Output of a DFT surrogate for known or invented materials (not simulated directly):

With ML-r2SCAN meta-GGA, we obtain for the (101) surface of NbVO5 [Pnma] an isotropic part of the surface stress tensor (positive for tension) of 0.2 N/m. Calculations on CaIn2Y2 [P4/mbm, tetragonal] with ML-r2SCAN meta-GGA yield an interband imaginary permittivity ε″ at 0.5 eV of 48. With ML-r2SCAN+rVV10, we obtain for Sb2ThSe5 [Cmcm] a theoretical density of 5.9 g/cm^3. With ML-r2SCAN+rVV10 shifted to the HSE06 gap, we obtain for Ag2Hf3Se8Tl2 [F-43m, cubic] a direct absorption onset at α = 1 μm⁻¹ of 1.7 eV. Calculations on orthorhombic RuP2 (101) grown on hexagonal ZnO (10-10) with ML-r2SCAN+rVV10 yield a minimum distance across the interface d_min of 1.7 Å. With ML-r2SCAN meta-GGA, we obtain for InNi2Sb [P21/m, monoclinic] a theoretical density of 8.8 g/cm^3. With ML-r2SCAN+rVV10, we obtain for Na3Ca2UTe6 [C2/m] a cohesive energy of 3.8 eV atom⁻¹. With ML-r2SCAN meta-GGA, we obtain for CSc3W [Cmmm, orthorhombic] a reflectance at the dip of 40 %.